Estimated by a model fitted to DFT

Formula & Case & Theory & Result \\
\hline
ferroelectric orthorhombic hafnium(IV) oxide & Cu_Hf–V_O pair & ML-HSE & Eb for Cu_Hf (q = 0) + V_O (q = +2) ⇌ (Cu_Hf–V_O) (q = +2) (isolated defects minus complex) 1.37 eV \\
4H-carborundum & Si_C–V_Si pair & surrogate HSE & Eb for Fermi energy at mid-gap (isolated defects minus complex) 2.44 eV \\